Q: What does ML-r²SCAN give for Ba₄Ca₂Cu₃Sn₁₂Au₉ in No. 156?
A: The permittivity at 633 nm (ε1) is -2.1.

Q: What does ML-r²SCAN give for Ba4NiAs in Cmcm?
A: The permittivity at 633 nm (ε1) is 3.5.

Q: What does ML-r2SCAN+rVV10 give for BaCaAgBi₂ in No. 119?
A: The permittivity at 633 nm (ε1) is 8.9.

Task: estimate the ML-r²SCAN result for Er3Hf4AlB2N in Pm-3m.
Answer: permittivity at 633 nm (ε1) 7.7

Q: What does ML-r²SCAN give for NbZr₄Pd₅As₅ in No. 160?
A: The permittivity at 633 nm (ε1) is 10.1.

Q: What does ML-r²SCAN give for PdAs2 in Pnnm?
A: The permittivity at 633 nm (ε1) is 10.5.

Task: estimate the ML-r²SCAN result for SrZn₅Ge₂ in No. 71.
Answer: permittivity at 633 nm (ε1) 8.4

Task: estimate the ML-r²SCAN result for BaIr₂Ni₄ in No. 65.
Answer: permittivity at 633 nm (ε1) -5.6

Task: estimate the ML-r²SCAN result for Y4AuSbSe2 in P2/m.
Answer: permittivity at 633 nm (ε1) 2.3

Q: What does ML-r²SCAN give for Ca₉Ti₄Pt₃ in No. 82?
A: The permittivity at 633 nm (ε1) is -4.5.

Q: What does ML-r²SCAN give for Ba₂GaAg₆As₃Pt₁₅ in No. 8?
A: The permittivity at 633 nm (ε1) is -3.1.

Task: estimate the ML-r²SCAN result for Zr₃Ir₂Ga in No. 123.
Answer: permittivity at 633 nm (ε1) -2.4